# Predictions of a model fitted to DFT for known or invented materials (not first-principles results)

* Ca₃SO₆ (space group P2₁/c, No. 14): ML-r²SCAN, quasi-harmonic to first order mean linear thermal expansion coefficient at 300 K from r2SCAN 10.6 ×10⁻⁶ K⁻¹